Formula, Space group, Functional, Mean electron mass [electron masses]
C13H20ClN3O2, "P-1, No. 2", ML-r2SCAN+rVV10, 7.9
Ca3Fe2Cu2Ge5O14, "P21, No. 4", ML-r2SCAN+U, 0.56
Rb2VIBr5, "Imm2, No. 44", ML-r2SCAN+U+rVV10, 1.60
Bi2LuInO6, "P1, No. 1", ML-r2SCAN+U, 0.77
AuGaZrO4, "P31m, No. 157", ML-r²SCAN, 0.45
Cs3Ca2Br3Cl4, "Immm, No. 71", ML-r2SCAN+rVV10, 0.45
C28H26N4ZnO10, P-1, ML-r2SCAN+rVV10, 8.5
RbNaZrCl6, "P-31c, No. 163", ML-r2SCAN+rVV10, 17.5
HfZrNi2I6Br6, "P2, No. 3", ML-r2SCAN+U+rVV10, 9.6
Cs2NaRbCl4, "P2/m, No. 10", ML-r2SCAN+rVV10, 0.44
Cu3TaTe2Po2, "Cmm2, No. 35", "ML-r2SCAN, without spin-orbit coupling, over all directions", 0.93
Ba2Na3Ca3Ti2As7, Pm, ML-r2SCAN+rVV10, 1.57
TlAcSe2, "R-3m, No. 166", ML-r2SCAN+rVV10, 0.79
TaP4S6Br5, "P-1, No. 2", ML-r2SCAN+rVV10, 6.5
C14H13BHgF2N3O, P-1, ML-r2SCAN+rVV10, 4.2
TiNi2Pd8Se3O16, "P-1, No. 2", ML-r²SCAN, 1.74
K3IO5, "Cmcm, No. 63", ML-r²SCAN, 0.68
Mg3V2Si4O14, "C2/c, No. 15", ML-r2SCAN+U, 30
AuInSe2, "C2/m, No. 12", ML-r2SCAN+rVV10, 0.30
C16H17NO2S, "P21, No. 4", ML-r2SCAN+rVV10, 6.8
Ag2HfO3, "P63, No. 173", ML-r²SCAN, 0.59
Tl2CaNiF6, "C2221, No. 20", ML-r2SCAN+U, 1.24
CaZrI4F, "I-42m, No. 121", ML-r2SCAN+rVV10, 3.0
Cs5InTe3, "P1, No. 1", ML-r²SCAN, 1.48
FrRbGeO2S, "C2/m, No. 12", ML-r²SCAN, 0.37
Ge(NH3)2Cl2, C2/m, ML-r2SCAN+rVV10, 0.74
NaTbP2S6, "P-1, No. 2", ML-r²SCAN, 1.27
RbH11C3BrN11, "Pna21, No. 33", ML-r2SCAN+rVV10, 4.5
K3NaRe2O9, "P63/mmc, No. 194", ML-r²SCAN, 4.2
Zn2Si3O8, P-1, ML-r²SCAN, 0.48
Ge6H6CuO5, "Pmmn, No. 59", ML-r2SCAN+rVV10, 4.5
CaMnBr4, "Cmmm, No. 65", ML-r2SCAN+U, 1.62